ML-r2SCAN+rVV10 gives Pnma SrTa2O6(100) on F-43m InP(111)B (remark: this method failed a lab check) a separation work of 0.81 J/m2.